# Output of a DFT surrogate (not simulated directly)

amorphous Hf63W23La14 oxide by ML-r2SCAN+rVV10 (remark: a learned potential made the glass) → density 7.95 g/cm3
amorphous In68Ge12Hf11Sn9 oxide by ML-r2SCAN+rVV10 (remark: a learned potential made the glass) → density 6.89 g/cm3
a-Te$_{0.71}$Ge$_{0.11}$Si$_{0.1}$Se$_{0.08}$ by ML-r2SCAN+rVV10 (remark: a learned potential made the glass) → density 5.08 g/cm3
amorphous silicon aluminum zirconium boron oxynitride (Si$_{0.64}$Al$_{0.16}$Zr$_{0.1}$B$_{0.1}$O$_{0.748}$N$_{0.748}$) by ML-r2SCAN+rVV10 (remark: a learned potential made the glass) → density 3.06 g/cm3